formula; space group; method; remark; predicted band-gap energy [eV]
Ba₃ScRuO₆ (barium scandium ruthenium oxide); R3̄c; ML-r2SCAN; -; 0.4
PtPoBr₂; P1̄; ML-r2SCAN+rVV10; -; 0.9
CuMgSbTe3; P21/m; ML-r2SCAN; -; 0.5
NbOI₂Br; C2/m; ML-r2SCAN+rVV10; -; 1.0
Mg3Ta2O8; I41/a; ML-r2SCAN+U; -; 4.9
Zr₅CuSb₃ (zirconium copper antimonide); P6₃/mcm; ML-r2SCAN; -; 0.0
PrZrCl7; C2/m; ML-r2SCAN+rVV10; 4f levels left out; 3.6
GeNbO; I4/mmm; ML-r2SCAN; -; 0.0
Sr2Rh2Co4O11; Pmmm; ML-r2SCAN; -; 0.0
VSn₈Sb₇Au₈; P2₁3; ML-r2SCAN; -; 0.0
Ca₂La₂Cu₉Ge₁₀ (calcium lanthanum copper germanide); Amm2; ML-r2SCAN; -; 0.0
Zr₃InSiPt₂Au; P2₁/c; ML-r2SCAN; -; 0.0
MoMnCo; P3m1; ML-r2SCAN; -; 0.0
RbLi₂NpZnF₁₀; C2/m; ML-r2SCAN; -; 1.1
intermetallic Mn₃V₁₂Ga₅Ag; P3; ML-r2SCAN; -; 0.0
BaCaS2; P-3m1; ML-r2SCAN; -; 2.4